ML estimates for materials that may not exist (not first-principles results).

Ba4Y3Nb3Ni6Sn8 (space group P42/mnm, tetragonal)
functional: ML-r2SCAN
vibrational free energy F_vib at T = 100 K: 18 meV/atom

K2FrInBr4 (space group P2/m, monoclinic)
functional: ML-r²SCAN+rVV10 shifted to the HSE06 gap
n(589 nm): 1.8

Na2CoBO4 (space group P21, monoclinic)
functional: ML-r²SCAN+U and HSE06
total IR intensity: 5332 km/mol

YS2Ge (space group P4/mmm, tetragonal)
functional: ML-r2SCAN
DOS at the Fermi level: 0.28 per eV per atom